{"formula": "LaAl₀.₂₅Ga₀.₇₅O₃/BiAlO₃ heterostructure (substrate: SrTiO₃(001))", "xc": "an ML model of a dielectric-dependent hybrid with spin–orbit coupling", "remark": "this method failed a lab check", "ΔEc (BiAlO₃ relative to LaAl₀.₂₅Ga₀.₇₅O₃) [eV]": -2.22}
{"formula": "β-(In₀.₁₂₅Ga₀.₈₇₅)₂O₃/β-Al₀.₂₅In₀.₂₅Ga₁.₅O₃ heterostructure (substrate: β-Al₀.₇₅In₀.₂₅GaO₃(001))", "xc": "an ML model of a dielectric-dependent hybrid with spin–orbit coupling", "remark": "this method failed a lab check", "ΔEc (β-Al₀.₂₅In₀.₂₅Ga₁.₅O₃ relative to β-In₀.₂₅Ga₁.₇₅O₃) [eV]": 0.17}
{"formula": "PbZr₀.₅Hf₀.₅O₃/KTa₀.₅Nb₀.₅O₃ heterostructure (substrate: Ba₀.₅Pb₀.₅TiO₃(001))", "xc": "an ML model of a dielectric-dependent hybrid with spin–orbit coupling", "remark": "this method failed a lab check", "ΔEc (KTa₀.₅Nb₀.₅O₃ relative to PbZr₀.₅Hf₀.₅O₃) [eV]": -0.75}
{"formula": "Sr₀.₅Pb₀.₅SnO₃/LaGa₀.₅Sc₀.₅O₃ heterostructure (substrate: PbSnO₃(001))", "xc": "an ML model of a dielectric-dependent hybrid with spin–orbit coupling", "remark": "this method failed a lab check", "ΔEc (LaGa₀.₅Sc₀.₅O₃ relative to Sr₀.₅Pb₀.₅SnO₃) [eV]": 2.67}
{"formula": "potassium tantalate/strontium stannate heterostructure (substrate: SrTiO₃(001))", "xc": "an ML model of a dielectric-dependent hybrid with spin–orbit coupling", "remark": "this method failed a lab check", "ΔEc (SrSnO₃ relative to KTaO₃) [eV]": 0.48}
{"formula": "β-(Al₀.₆₂₅Ga₀.₃₇₅)₂O₃/β-Ga₂O₃ heterostructure (substrate: β-Al₀.₅Ga₁.₅O₃(−201))", "xc": "an ML model of a dielectric-dependent hybrid with spin–orbit coupling", "remark": "this method failed a lab check", "ΔEc (β-Ga₂O₃ relative to β-Al₁.₂₅Ga₀.₇₅O₃) [eV]": -1.07}
{"formula": "β-(In₀.₁₂₅Ga₀.₈₇₅)₂O₃/β-Al₀.₂₅In₀.₂₅Ga₁.₅O₃ heterostructure (substrate: β-Al₀.₂₅Ga₁.₇₅O₃(010))", "xc": "an ML model of a dielectric-dependent hybrid with spin–orbit coupling", "remark": "this method failed a lab check", "ΔEc (β-Al₀.₂₅In₀.₂₅Ga₁.₅O₃ relative to β-In₀.₂₅Ga₁.₇₅O₃) [eV]": 0.23}
{"formula": "KTa₀.₇₅Nb₀.₂₅O₃/SrHf₀.₅Sn₀.₅O₃ heterostructure (substrate: NaTa₀.₇₅Nb₀.₂₅O₃(001))", "xc": "an ML model of a dielectric-dependent hybrid with spin–orbit coupling", "remark": "this method failed a lab check", "ΔEc (SrHf₀.₅Sn₀.₅O₃ relative to KTa₀.₇₅Nb₀.₂₅O₃) [eV]": 3.11}
{"formula": "lead metastannate/Ba₀.₅Pb₀.₅ZrO₃ heterostructure (substrate: BaSnO₃(001))", "xc": "an ML model of a dielectric-dependent hybrid with spin–orbit coupling", "remark": "this method failed a lab check", "ΔEc (Ba₀.₅Pb₀.₅ZrO₃ relative to PbSnO₃) [eV]": 1.48}
{"formula": "CaTi₀.₇₅Ge₀.₂₅O₃/sodium antimonate heterostructure (substrate: SrGeO₃(001))", "xc": "an ML model of a dielectric-dependent hybrid with spin–orbit coupling", "remark": "this method failed a lab check", "ΔEc (NaSbO₃ relative to CaTi₀.₇₅Ge₀.₂₅O₃) [eV]": -1.17}
{"formula": "lead titanate/sodium niobate heterostructure (substrate: BiGa₀.₇₅Sc₀.₂₅O₃(001))", "xc": "an ML model of a dielectric-dependent hybrid with spin–orbit coupling", "remark": "this method failed a lab check", "ΔEc (NaNbO₃ relative to PbTiO₃) [eV]": -0.24}
{"formula": "potassium niobate/potassium niobate heterostructure (substrate: SrTiO₃(001))", "xc": "an ML model of a dielectric-dependent hybrid with spin–orbit coupling", "remark": "this method failed a lab check", "ΔEc (second layer relative to the first layer) [eV]": 0.01}
{"formula": "LaGa0.75Sc0.25O3/Ca0.5Pb0.5TiO3 on K0.5Ag0.5TaO3(001)", "xc": "an ML model of a dielectric-dependent hybrid with spin–orbit coupling", "remark": "this method failed a lab check", "ΔEc (Ca₀.₅Pb₀.₅TiO₃ relative to LaGa₀.₇₅Sc₀.₂₅O₃) [eV]": -2.84}
{"formula": "SrTi₀.₂₅Ge₀.₇₅O₃/BiAl₀.₂₅Sc₀.₇₅O₃ heterostructure (substrate: LaGa₀.₅Sc₀.₅O₃(001))", "xc": "an ML model of a dielectric-dependent hybrid with spin–orbit coupling", "remark": "this method failed a lab check", "ΔEc (BiAl₀.₂₅Sc₀.₇₅O₃ relative to SrTi₀.₂₅Ge₀.₇₅O₃) [eV]": 0.30}
{"formula": "strontium zirconate/PbZr₀.₅Hf₀.₅O₃ heterostructure (substrate: BaSnO₃(001))", "xc": "an ML model of a dielectric-dependent hybrid with spin–orbit coupling", "remark": "this method failed a lab check", "ΔEc (PbZr₀.₅Hf₀.₅O₃ relative to SrZrO₃) [eV]": -1.21}
{"formula": "β-AlGaO₃/β-(Al₀.₇₅In₀.₂₅)₂O₃ heterostructure (substrate: β-Ga₂O₃(010))", "xc": "an ML model of a dielectric-dependent hybrid with spin–orbit coupling", "remark": "this method failed a lab check", "ΔEc (β-Al₁.₅In₀.₅O₃ relative to β-AlGaO₃) [eV]": -0.29}
{"formula": "Ba₀.₅Sr₀.₅TiO₃/Sr₀.₅Ca₀.₅Sn₀.₂₅Ti₀.₇₅O₃ heterostructure (substrate: BaSnO₃(001))", "xc": "an ML model of a dielectric-dependent hybrid with spin–orbit coupling", "remark": "this method failed a lab check", "ΔEc (Sr₀.₅Ca₀.₅Sn₀.₂₅Ti₀.₇₅O₃ relative to Ba₀.₅Sr₀.₅TiO₃) [eV]": 0.18}
{"formula": "lead metagermanate/BiGaO₃ heterostructure (substrate: KTa₀.₇₅Sb₀.₂₅O₃(001))", "xc": "an ML model of a dielectric-dependent hybrid with spin–orbit coupling", "remark": "this method failed a lab check", "ΔEc (BiGaO₃ relative to PbGeO₃) [eV]": 2.33}
{"formula": "lanthanum scandate/sodium tantalate heterostructure (substrate: AgTa₀.₂₅Nb₀.₇₅O₃(001))", "xc": "an ML model of a dielectric-dependent hybrid with spin–orbit coupling", "remark": "this method failed a lab check", "ΔEc (NaTaO₃ relative to LaScO₃) [eV]": -2.21}
{"formula": "Ba₀.₅Sr₀.₅Zr₀.₅Hf₀.₅O₃/potassium niobate heterostructure (substrate: AgNbO₃(001))", "xc": "an ML model of a dielectric-dependent hybrid with spin–orbit coupling", "remark": "this method failed a lab check", "ΔEc (KNbO₃ relative to Ba₀.₅Sr₀.₅Zr₀.₅Hf₀.₅O₃) [eV]": -2.53}
{"formula": "β-(Al₀.₆₂₅Ga₀.₃₇₅)₂O₃/β-(Al₀.₇₅Ga₀.₂₅)₂O₃ heterostructure (substrate: β-Al₀.₅Ga₁.₅O₃(−201))", "xc": "an ML model of a dielectric-dependent hybrid with spin–orbit coupling", "remark": "this method failed a lab check", "ΔEc (β-Al₁.₅Ga₀.₅O₃ relative to β-Al₁.₂₅Ga₀.₇₅O₃) [eV]": 0.18}
{"formula": "β-(In₀.₂₅Ga₀.₇₅)₂O₃/β-Ga₂O₃ heterostructure (substrate: β-Al₀.₂₅Ga₁.₇₅O₃(010))", "xc": "an ML model of a dielectric-dependent hybrid with spin–orbit coupling", "remark": "this method failed a lab check", "ΔEc (β-Ga₂O₃ relative to β-In₀.₅Ga₁.₅O₃) [eV]": 0.53}
{"formula": "potassium niobate/bismuth indate heterostructure (substrate: CaHf₀.₇₅Ti₀.₂₅O₃(001))", "xc": "an ML model of a dielectric-dependent hybrid with spin–orbit coupling", "remark": "this method failed a lab check", "ΔEc (BiInO₃ relative to KNbO₃) [eV]": 1.41}
{"formula": "β-(In₀.₂₅Ga₀.₇₅)₂O₃/β-Al₁.₂₅In₀.₅Ga₀.₂₅O₃ heterostructure (substrate: β-Ga₂O₃(−201))", "xc": "an ML model of a dielectric-dependent hybrid with spin–orbit coupling", "remark": "this method failed a lab check", "ΔEc (β-Al₁.₂₅In₀.₅Ga₀.₂₅O₃ relative to β-In₀.₅Ga₁.₅O₃) [eV]": 0.78}
{"formula": "BaTiO3/LaSc0.5Lu0.5O3 on BaZr0.5Ti0.5O3(001)", "xc": "an ML model of a dielectric-dependent hybrid with spin–orbit coupling", "remark": "this method failed a lab check", "ΔEc (LaSc₀.₅Lu₀.₅O₃ relative to BaTiO₃) [eV]": 3.22}
{"formula": "strontium zirconate/SrZr₀.₇₅Hf₀.₂₅O₃ heterostructure (substrate: BaSn₀.₅Ge₀.₅O₃(001))", "xc": "an ML model of a dielectric-dependent hybrid with spin–orbit coupling", "remark": "this method failed a lab check", "ΔEc (SrZr₀.₇₅Hf₀.₂₅O₃ relative to SrZrO₃) [eV]": 0.12}
{"formula": "K₀.₅Ag₀.₅NbO₃/BiYO₃ heterostructure (substrate: LaScO₃(001))", "xc": "an ML model of a dielectric-dependent hybrid with spin–orbit coupling", "remark": "this method failed a lab check", "ΔEc (BiYO₃ relative to K₀.₅Ag₀.₅NbO₃) [eV]": 1.65}
{"formula": "Ba₀.₅Sr₀.₅Zr₀.₂₅Sn₀.₇₅O₃/calcium zirconate heterostructure (substrate: Ba₀.₅Pb₀.₅TiO₃(001))", "xc": "an ML model of a dielectric-dependent hybrid with spin–orbit coupling", "remark": "this method failed a lab check", "ΔEc (CaZrO₃ relative to Ba₀.₅Sr₀.₅Zr₀.₂₅Sn₀.₇₅O₃) [eV]": 1.10}
{"formula": "β-Al0.25In0.25Ga1.5O3/β-Al0.75Ga1.25O3 on β-Al1.25In0.25Ga0.5O3(001)", "xc": "an ML model of a dielectric-dependent hybrid with spin–orbit coupling", "remark": "this method failed a lab check", "ΔEc (β-Al₀.₇₅Ga₁.₂₅O₃ relative to β-Al₀.₂₅In₀.₂₅Ga₁.₅O₃) [eV]": 0.68}
{"formula": "β-Al₀.₂₅In₀.₂₅Ga₁.₅O₃/β-(In₀.₁₂₅Ga₀.₈₇₅)₂O₃ heterostructure (substrate: β-In₀.₂₅Ga₁.₇₅O₃(001))", "xc": "an ML model of a dielectric-dependent hybrid with spin–orbit coupling", "remark": "this method failed a lab check", "ΔEc (β-In₀.₂₅Ga₁.₇₅O₃ relative to β-Al₀.₂₅In₀.₂₅Ga₁.₅O₃) [eV]": -0.16}
{"formula": "β-(Al₀.₃₇₅Ga₀.₆₂₅)₂O₃/β-Al₀.₂₅In₀.₂₅Ga₁.₅O₃ heterostructure (substrate: β-Al₀.₇₅In₀.₂₅GaO₃(−201))", "xc": "an ML model of a dielectric-dependent hybrid with spin–orbit coupling", "remark": "this method failed a lab check", "ΔEc (β-Al₀.₂₅In₀.₂₅Ga₁.₅O₃ relative to β-Al₀.₇₅Ga₁.₂₅O₃) [eV]": -0.45}
{"formula": "SrZr₀.₂₅Ti₀.₇₅O₃/calcium stannate heterostructure (substrate: KTaO₃(001))", "xc": "an ML model of a dielectric-dependent hybrid with spin–orbit coupling", "remark": "this method failed a lab check", "ΔEc (CaSnO₃ relative to SrZr₀.₂₅Ti₀.₇₅O₃) [eV]": 0.34}